SiSn5 in Cmmm by ML-r2SCAN → ħω_p (max) 8.75 eV
Zn2Cu3Ni3Ir8Rh15 in P4/mmm by ML-PBEsol → Fermi-level spin polarization magnitude 2.2 %
BaCa2CrO5 in I4/mcm by ML-r²SCAN+U → vibrational Helmholtz free energy at 100 K 54.0 meV per atom
FeBeSe2 in Cm by ML-r2SCAN → C44 30.1 GPa
V7Co in I-42m by ML-r2SCAN → ρλ product along the best axis 6.71 ×10⁻¹⁶ Ω m²
TiGaGe in P4/nmm, (111) facet by ML-r2SCAN → direction-averaged surface stress (tensile positive) 1.79 N/m
SnP2Se3S3 in R3 by ML-GW (G₀W₀@r²SCAN) → bandgap calculated with spin–orbit coupling (SOC) 1.77 eV
Ba3SrGaCuSi2 in R-3m by ML-r²SCAN+rVV10 → product of resistivity and electron mean free path along the least favourable axis 116 ×10⁻¹⁶ Ω m²